Q: What does ML-r²SCAN give for the (110) surface plane of B2C2Lu (space group Pbam, orthorhombic)?
A: The ΔE_F* (r2SCAN) is -3.2 eV.